Calculated results with some random noise added

Formula & Space group & System & Theory & Remark & Charge-state transition level (0/2−) referenced to the VBM [eV] \\
\hline
monoclinic HfO$_2$ & P2$_1$/c & pair made of a sulfur-on-oxygen substitution and an oxygen vacancy (SO–VO) & approximate HSE & a level of S_O–v_O may be missing & 5.33 \\